| compound | method | remark | Young modulus [GPa] |
|---|---|---|---|
| W47Si13B15P25 glass | ML-r2SCAN meta-GGA | a learned potential made the glass; the modulus is about 15% above a fully relaxed glass's | 203 |
| 34.3Ta2O5·57.1TeO2·8.6Al2O3 glass | ML-r2SCAN+rVV10 | a learned potential made the glass | 69 |
| Ge56Sb10Se34 glass | ML-r2SCAN+rVV10 | a learned potential made the glass | 42.8 |
| 69.3HfO2·9.1Nb2O5·17TiO2·4.5Al2O3 glass | ML-r2SCAN+rVV10 | a learned potential made the glass | 135 |
| 44.4Bi2O3·20.4In2O3·20.4Ta2O5·14.8PbO glass | ML-r2SCAN+rVV10 | a learned potential made the glass | 59 |
| amorphous Si47Ni53 at 1.514 g/cm³ | ML-r2SCAN+rVV10 | a learned potential made the glass | 95 |
| Mg49Ag30Sb6Te15 glass | ML-r2SCAN+rVV10 | a learned potential made the glass | 50.4 |
| amorphous Si28S72 | ML-r2SCAN+rVV10 | a learned potential made the glass | 11.3 |
| amorphous Si78Zr22 oxynitride with 30% N | ML-r2SCAN+rVV10 | a learned potential made the glass | 114 |
| Zr12Te45Se32S11 glass | ML-r2SCAN+rVV10 | a learned potential made the glass | 20.8 |
| 53.2ZnO·15.6Ga2O3·31.2SnO2 glass | ML-r2SCAN+rVV10 | a learned potential made the glass | 111 |
| 31.4In2O3·20.3Ga2O3·17.8Al2O3·30.5SnO2 glass | ML-r2SCAN+rVV10 | a learned potential made the glass | 120 |
| 60ZrO2·40HfO2 glass | ML-r2SCAN+rVV10 | a learned potential made the glass | 144 |
| amorphous Hf86Ge14 oxide | ML-r2SCAN+rVV10 | a learned potential made the glass | 139 |
| amorphous Ge32Sb39Te29 | ML-r2SCAN+rVV10 | a learned potential made the glass | 32.8 |
| Si67C33 glass (2.423 g/cc) | ML-r2SCAN+rVV10 | a learned potential made the glass | 161 |
| amorphous Ge16Se42Te42 | ML-r2SCAN+rVV10 | a learned potential made the glass | 16.4 |
| Al0.57Si0.37B0.06O0.988N0.465 glass | ML-r2SCAN+rVV10 | a learned potential made the glass | 157 |
| Ge59As8Sb6Te27 glass | ML-r2SCAN+rVV10 | a learned potential made the glass | 43.0 |
| Ge6Se16S78 glass | ML-r2SCAN+rVV10 | a learned potential made the glass | 10.6 |
| Ge36As13Sb20S31 glass | ML-r2SCAN+rVV10 | a learned potential made the glass | 37.1 |
| amorphous Co60P27Mn13 | ML-r2SCAN meta-GGA | a learned potential made the glass; the modulus is about 15% above a fully relaxed glass's | 165 |
| amorphous Fe48Cu40B12 | ML-r2SCAN meta-GGA | a learned potential made the glass; the modulus is about 15% above a fully relaxed glass's | 124 |
| 68.4SiO2·17.8Al2O3·13.8Li2O glass | ML-r2SCAN+rVV10 | a learned potential made the glass | 77 |
| amorphous Si45P34Mg21 oxide | ML-r2SCAN+rVV10 | a learned potential made the glass | 62 |
| amorphous Ta68Zn22Y10 oxide | ML-r2SCAN+rVV10 | a learned potential made the glass | 96 |
| amorphous Ni56Si33Ti11 | ML-r2SCAN meta-GGA | a learned potential made the glass; the modulus is about 15% above a fully relaxed glass's | 149 |
| Ga7Ge26Te37Se30 glass | ML-r2SCAN+rVV10 | a learned potential made the glass | 21.6 |
| amorphous Co85Sn10Nb5 | ML-r2SCAN meta-GGA | a learned potential made the glass; the modulus is about 15% above a fully relaxed glass's | 137 |
| 88.7TeO2·8.2ZrO2·3.1La2O3 glass | ML-r2SCAN+rVV10 | a learned potential made the glass | 47.2 |
| Ag3As53S44 glass | ML-r2SCAN+rVV10 | a learned potential made the glass | 20.1 |
| amorphous Sr54Si46 oxynitride with 10% N | ML-r2SCAN+rVV10 | a learned potential made the glass | 68 |